Compound & Space group & System & Theory & Remark & Result \\
\hline
TaN/a-ZrO$_2$ gate stack, interfacial oxygen 7 nm⁻² & - & - & ML-r²SCAN & a learned potential made the glass; this method failed a lab check & effective workfunction Φ$_{eff}$ 4.87 eV \\
S$_3$Sc$_2$ & Fddd, #70 & Mn$_\text{i}$ defect & ML-r2SCAN with HSE06 band edges & further charges may be stable & donor level (0/1+) above E$_v$ 1.87 eV \\
GeSe$_4$Sr$_2$ & Pnma, #62 & - & ML-HSE06 & - & electronic part of the relative permittivity (ε$_{el}$) 4.62 \\
Ba$_3$PdRh & P2$_1$/m, #11 & pair of Ba_Pd and Pd_Ba antisite defects, charge: 0 & ML-r²SCAN & - & formation energy of a close antisite pair 2.59 eV \\
AlCeF$_8$Sn$_2$ & P2/m, #10 & - & ML-HSE06 & - & predicted band gap 3.27 eV \\
Tl(0001)/aluminium diboride-type ScB$_2$(10$\bar{1}$1) & - & - & ML-r2SCAN+rVV10 & this method failed a lab check & interfacial work of separation 1.40 J/m^2 \\
GdScO$_3$(100) (Pnma)/CaCN$_2$(01$\bar{1}$2) (R$\bar{3}$m) junction & - & - & ML-r2SCAN+rVV10 with HSE06 band edges & 4f levels left out & VBO (GdScO$_3$ − CaCN$_2$) -1.05 eV \\
BiGaO3/SrTiO3 on CaSnO3(001) & - & - & an ML model of a dielectric-dependent hybrid + SOC & this method failed a lab check & CBO (SrTiO$_3$ − BiGaO$_3$) -0.35 eV \\